Surrogate-model predictions

α-Al2O3, interstitial Co next to interstitial Mn by ML-predicted HSE06 → association energy for Co_i(0) + Mn_i(0) → Co_i–Mn_i(0) 1.1 eV
polar orthorhombic HfO2, nearest-neighbor pair of tungsten in place of one hafnium atom and rhenium replacing a hafnium atom by surrogate HSE06 → binding energy associated with Re_Hf(-2) + W_Hf(-1) → Re_Hf–W_Hf(-3) 0.42 eV
bixbyite In2O3, complex of a Mo-for-In substitution and an interstitial vanadium atom by ML-estimated DFT-HSE06 → binding energy (positive if they attract) (between neutral defects) 0.49 eV
wurtzite GaN (space group P63mc), nearest-neighbor pair of a Ga interstitial and Y at a Ga site by ML-predicted HSE06 → binding energy when E_F lies at the conduction band's bottom 0.54 eV
zinc-blende GaAs, B_Ga-W_Ga pair by ML-HSE06 → binding energy in the neutral charge state 0.06 eV
3C-SiC, vacancy of C next to interstitial Fe by surrogate HSE06 → complex binding energy, v_C(+2) + Fe_i(+1) → v_C–Fe_i(+3) 0.38 eV
zinc-blende InP (space group F-43m), nearest-neighbour configuration of the Cd_In substitutional defect and the As-on-In substitution by ML-estimated HSE06 → defect-pair binding energy for As_In(+2) + Cd_In(-1) → As_In–Cd_In(+1) 0.65 eV
β-Ga2O3, P occupying one O site with substitutional La on the Ga site as its nearest neighbour by surrogate HSE06 → binding energy with pair and constituents neutral -0.1 eV
h-BN (space group P63/mmc), As on N's site next to Li on B's site by ML-predicted HSE06 → binding energy (attraction positive) for As_N(0) + Li_B(0) → As_N–Li_B(0) 3.9 eV
α-quartz SiO2, first-neighbour pair formed by Li at a site normally held by Si and the Ge-on-Si substitution by estimated HSE06 → complex binding energy, Ge_Si(0) + Li_Si(-1) → Ge_Si–Li_Si(-1) 0.49 eV
β-Si3N4 (space group P63/m), 1NN complex of one La atom in place of a host Si atom with the H_i defect by surrogate HSE06 → pair binding energy at total charge -2 -0.21 eV
cubic diamond (C), complex of substitutional phosphorus on the carbon sublattice and an Y_C substitution by surrogate HSE06 → binding energy in the neutral charge state 2.69 eV
hexagonal La2O3 (space group P-3m1), Ge-on-La substitution in the first coordination shell of substitutional As on the O site by ML-estimated HSE06 → fixed-charge binding energy for As_O(+1) + Ge_La(+1) → As_O–Ge_La(+2) 1.49 eV
diamond cubic Si (space group Fd-3m), Mo on the Si site paired with interstitial Fe by estimated HSE06 → pair binding energy at total charge +2 0.2 eV
germanium, complex of a Be atom at an interstitial site and interstitial Co by ML-estimated HSE06 → neutral complex dissociation energy 0.56 eV
anatase TiO2 (space group I41/amd), Mn on Ti's site next to interstitial Be by ML-estimated HSE06 → binding energy (positive if they attract) (Fermi level at mid-gap) 0.06 eV
wurtzite AlN (space group P63mc), chlorine substituting for nitrogen beside boron replacing an aluminum atom by surrogate HSE06 → binding energy (positive if they attract) (B_Al(0) + Cl_N(0) + e⁻ → B_Al–Cl_N(-1)) 1.59 eV
zinc-blende CdTe, Br atom occupying a Te site next to Hf substituting for Cd by ML-HSE06 → binding energy of the +3 complex -0.62 eV
CuAu-type InGaAs2, La on Ga's site next to Ti on In's site, an ordered alloy by ML-estimated HSE06 → binding energy of the complex formed via La_Ga(0) + Ti_In(+1) → La_Ga–Ti_In(+1) 0.17 eV